YbPd2Hf2 (I4/mmm), (101) surface | ML-r2SCAN | mean in-plane tensile surface stress: 1.3 N/m
TiMnNi4Zn2 (P2/m) | ML-r2SCAN | elastic anisotropy index Aᵁ: 4
ordered NiGa$_{0.75}$Al$_{0.25}$ (R3) | ML-r2SCAN | daylight transmission at 10 nm thickness: 22 %
LaIrZn$_{2}$ (Cmcm) | ML-PBEsol | net magnetization: 0.00 μB per atom
YbZr$_{2}$ (Imma) | ML-r2SCAN | spectral width of the hyperbolic regime: 0.00 eV
Mn3O2(BO3) (Pbam) | ML-r2SCAN+U | magnetic ordering temperature in the mean-field approximation: 240 K
SrTb(BO$_{3}$)$_{2}$ (C2/c) | ML-r2SCAN | real part ε$_{1}$ of the complex permittivity for 633 nm light: 2
Rh$_{3}$Mg$_{2}$VSe$_{8}$ (R$\bar{3}$m) | ML-r2SCAN | first-moment Debye temperature: 349 K